Surrogate-model predictions

According to surrogate r2SCAN, Ru_int [+3] in zinc-blende ZnTe has an activation energy for migration of 1.14 eV.
At the surrogate r2SCAN level, Al(i) in the -1 charge state in silicon shows a migration barrier of 1.04 eV.
At the ML-estimated HSE06 level, the Sn_Si–V_Si complex in charge state +2 in 4H-SiC shows a hopping barrier for long-range diffusion of 7.04 eV.
According to estimated r2SCAN, S hopping via vacancies in Y2O3 (space group Ia-3) (bixbyite, on O's site, paired with a vacancy of O, charge +2) has a migration barrier of 1.88 eV.
According to ML-r2SCAN, F_int^+1 in GaN (space group P63mc) (wurtzite) has a migration enthalpy of 1.69 eV.